Compound & Symmetry & System & Method & Remark & Result \\
\hline
K$_{3}$Ag$_{3}$As$_{2}$ & R$\bar{3}$m & O$_{As}$ defect, in the growth that favours it most & ML-r2SCAN+rVV10 with HSE06 band edges & further charges may be stable & defect formation energy E^f for a mid-gap Fermi level 1.9 eV \\
LaCuOSe(101) on AlInN$_{2}$(100) [wurtzite (11-20)] & - & - & ML-r2SCAN+rVV10 with HSE06 band edges & - & VBO (film − the substrate) 1.0 eV \\
film of In(110) on AlSb(110) & - & - & ML-r2SCAN+rVV10 & this method failed a lab check & W$_{sep}$ 0.8 J/m^2 \\
non-crystalline silicon boron calcium oxynitride (B/(Si+B+Ca) = 0.27, Ca/(Si+B+Ca) = 0.11, N/(N+O) = 0.21) & - & - & ML-r2SCAN+rVV10 & a learned potential made the glass & energy of formation ΔE$_{f}$ -2.5 eV atom⁻¹ \\
double-layer Bi$_{2}$O$_{3}$ & - & - & ML-r2SCAN+rVV10 & this method failed a lab check & work of separation W$_{sep}$ 0.41 J/m^2 \\
amorphous Hf96Se4 oxynitride with 14% N & - & - & ML-r2SCAN+rVV10 & a learned potential made the glass & density (d) 9.5 g/cm³ \\
VInFeAsO$_{8}$ & P1 & - & ML-r2SCAN+U & - & incompressibility 151 GPa \\
Sc$_{8}$AlNi$_{2}$ & P$\bar{3}$m1 & - & ML-r²SCAN & - & ΔH$_{f}$ -0.2 eV atom⁻¹ \\
(111)-oriented Ni$_{3}$Pt surface & Pm$\bar{3}$m & - & ML-RPBE & - & OH adsorption energy (RPBE) 0.1 eV \\
CuPd(110)/LaAlO$_{3}$(10$\bar{1}$0) (rhombohedral perovskite type) stack & - & - & ML-r2SCAN+rVV10 with HSE06 band edges & - & Φ$_{Bn}$ 2.3 eV \\
Cr (chromium) & Im$\bar{3}$m & dilute Ge solute & ML-r²SCAN & - & enthalpy of solution from the pure element 0.0 eV \\
BaAg2RuF8 & R3c, No. 161 & - & ML-r²SCAN & - & hole effective mass 18 m₀ \\
Cs$_{3}$Ga$_{2}$AlS$_{6}$ & I$\bar{4}$ & - & ML-r2SCAN+rVV10 & - & incompressibility 26 GPa \\
non-crystalline Se$_{0.54}$Te$_{0.24}$As$_{0.11}$S$_{0.11}$ & - & - & ML-r2SCAN with HSE06's shift & a learned potential made the glass; this method failed a lab check & estimated E$_{Tauc}$ 1.0 eV \\
MgIn$_{2}$S$_{4}$ (magnesium indium sulfide) & R3m & - & ML-r²SCAN & - & r2SCAN-calculated ε$_{inf}$ 5.8 \\
(110)-oriented K$_{2}$BaAl$_{2}$H$_{10}$ surface & Pmn2$_{1}$ & - & ML-r²SCAN & - & ionisation energy 5.0 eV \\
V$_{6}$Ni$_{9}$GeSb$_{2}$ & P4/mmm & - & ML-r²SCAN & - & Drude plasma energy ħΩ_p 2.8 eV \\
Ti$_{8}$Nb$_{6}$Al & R$\bar{3}$ & - & ML-r²SCAN & - & modulus of rigidity (G) 34 GPa \\
Ce$_{3}$VGa$_{2}$Ni & Pbcm & Ce and Ga on each other's sites, charge: 0 & ML-r²SCAN & - & total energy change on exchanging the positions of two nearby atoms 1.8 eV \\
Rb$_{2}$Ti$_{6}$O$_{13}$ (rubidium hexatitanate) & C2/m & - & ML-r²SCAN & - & r2SCAN-calculated ε$_{inf}$ 4.8 \\
Pd$_{5}$Ti$_{2}$S$_{2}$ & P$\bar{1}$ & - & ML-r²SCAN & - & incompressibility 134 GPa \\
Sr$_{3}$O(OH)$_{4}$ & P$\bar{3}$m1 & - & ML-r2SCAN+rVV10 & - & estimated bandgap 4.0 eV \\
non-crystalline S$_{0.59}$Si$_{0.35}$Ga$_{0.06}$ & - & - & ML-r2SCAN+D3 & a learned potential made the glass & per-atom formation energy -0.5 eV atom⁻¹ \\
Ag$_{4}$Bi$_{3}$P$_{3}$Pt$_{14}$Au$_{10}$ & P$\bar{1}$ & - & ML-r²SCAN & - & bulk resistivity at room temperature 29 uOhm cm \\